Surrogate-model predictions

Compound; Theory; Remark; Work of separation W_sep [J/m2]
cubic LaH2(110) on hexagonal Hf5Ge3(10-10); estimated r2SCAN+rVV10; -; 1.96
R32 Ni3S2(10-11) on P-62m SrP(10-10); estimated r2SCAN+rVV10; this method failed a lab check: work of separation; 1.46
hexagonal Hf(10-10) on fcc Rh(100); estimated r2SCAN+rVV10; -; 6.11
P63/mmc Tl(0001) on P6/mmm LaGa2(10-12); estimated r2SCAN+rVV10; -; 1.43
D03 Fe3Si(111) on hexagonal SrIn2P2(0001); estimated r2SCAN+rVV10; this method failed a lab check: work of separation; 3.2
tetragonal FePt(101) on cubic ScNiSb(110); estimated r2SCAN+rVV10; this method failed a lab check: work of separation; 2.78
monoclinic SrGa4O7(100) on orthorhombic PbO(100); estimated r2SCAN+rVV10; -; 0.61
I4/mcm Ta2Ni(101) on R-3m LiPb(10-11); estimated r2SCAN+rVV10; -; 2.56
C2/m CuAl(11-2) on Fm-3m ZrO2(110); estimated r2SCAN+rVV10; this method failed a lab check: work of separation; 1.51
hexagonal BaAg5(10-10) on body-centered tetragonal In(101); estimated r2SCAN+rVV10; -; 1.42
Fd-3m LiGa(111) on R-3 MgTiO3(0001); estimated r2SCAN+rVV10; this method failed a lab check: work of separation; 1.4
cubic K2PtCl6(110) on rhombohedral Ba3As2O8(01-12); estimated r2SCAN+rVV10; -; 0.27
Im-3m W(110) on I-42d CuBSe2(101); estimated r2SCAN+rVV10; this method failed a lab check: work of separation; 2.64
tetragonal NbPd3(001) on monoclinic Ni3Sn4(001); estimated r2SCAN+rVV10; -; 3.34
cubic HoTl(110) on hexagonal Ho(10-10); estimated r2SCAN+rVV10; -; 2.07
P6/mmm ThNi2(0001) on I4/mcm Hf2Ge(112); estimated r2SCAN+rVV10; -; 4.61
P21/m ZrTe3(001) on Fddd TiSi2(010); estimated r2SCAN+rVV10; -; 0.84
hexagonal HfB2(0001) on hexagonal ZnS(0001)A; estimated r2SCAN+rVV10; this method failed a lab check: work of separation; 2.15
hexagonal MoS2(0001) on stannite Cu2CdGeTe4(103); estimated r2SCAN+rVV10; -; 0.26
α-Al(111) on cubic Li2AgSb(110); estimated r2SCAN+rVV10; this method failed a lab check: work of separation; 1.07
pyrite-type PdAs2(100) on CrB-type NiB(110); estimated r2SCAN+rVV10; -; 2.17
Pnma HfSi(001) on P6/mmm ZrB2(11-20); estimated r2SCAN+rVV10; -; 2.86
Pbcn W2C(010) on Pnma TiSi(210); estimated r2SCAN+rVV10; -; 4.3
Pn-3m Cu2O(110) on Fd-3m C(110); estimated r2SCAN+rVV10; -; 2.72
cubic TmAu(111) on tetragonal Ba2SnO4(001); estimated r2SCAN+rVV10; this method failed a lab check: work of separation; 1.4
orthorhombic perovskite SrRuO3(100) on CsCl-type NdCd(100); estimated r2SCAN+rVV10; -; 3.68
face-centered cubic Ag(111) on cubic BaMoO3(111); estimated r2SCAN+rVV10; -; 2.1
P6/mmm YSi2(10-10) on R-3m KPrTe2(0001); estimated r2SCAN+rVV10; this method failed a lab check: work of separation; 0.33
Au(001) on NbO(110) (niobium monoxide structure); estimated r2SCAN+rVV10; this method has passed no lab check, and failed one on pairs that react; 2.6
La(111)/CaMoO4(112) interface; estimated r2SCAN+rVV10; this method failed a lab check: a work of adhesion's change between two substrates; 1.68
P4/nmm AcOBr(001) on Pnma BiCuS2(001); estimated r2SCAN+rVV10; -; 0.25
R-3m PdCoO2(0001) on P6/mmm La10Si8O3(10-10); estimated r2SCAN+rVV10; -; 4.14